These calculated values have been blurred a little, so none is exact

compound	space group	system	functional	remark	result
indium gallium zinc oxide InGaZnO4	P2/m	complex formed by nitrogen substituting for oxygen and a zinc-on-gallium antisite defect (NO–ZnGa), long-range-ordered alloy	approximate HSE06	-	(-/2-) level relative to the valence band maximum 2.4 eV
quartz (SiO2)	P3221	complex formed by magnesium substituting for silicon and zirconium substituting for silicon (MgSi–ZrSi)	approximate HSE06	Mg_Si–Zr_Si(0) has rearranged away from the named sites; the host may rearrange around Mg_Si–Zr_Si(0)	(0/2-) level relative to the valence band maximum 4.13 eV
4H-SiC	P63mc	complex formed by boron substituting for carbon and a silicon-on-carbon antisite defect (BC–SiC)	approximate HSE06	at or just beyond a band edge in HSE06	(2+/+) level relative to the valence band maximum -0.42 eV
ordered Hf0.5Zr0.5O2	Pc	complex formed by lanthanum substituting for zirconium and an oxygen vacancy (LaZr–VO), long-range-ordered alloy	approximate HSE06	-	(0/-) level relative to the valence band maximum 3.97 eV
cubic Y2O3	Ia-3	complex formed by zirconium substituting for yttrium and an yttrium vacancy (ZrY–VY)	approximate HSE06	at or just beyond a band edge in HSE06	(2-/3-) level relative to the valence band maximum 5.18 eV
c-BN	-	complex formed by carbon substituting for boron and carbon substituting for nitrogen (CB–CN)	approximate HSE06	-	(+/0) level relative to the valence band maximum 0.15 eV
m-ZrO2	-	fluorine substituting for oxygen (FO)	approximate HSE06	-	(+/0) level relative to the valence band maximum 4.26 eV
sapphire (Al2O3)	-	complex formed by silicon substituting for aluminum and an aluminum vacancy (SiAl–VAl)	approximate HSE06	Si_Al–v_Al can rearrange into a lower defect	(+/0) level relative to the valence band maximum 1.08 eV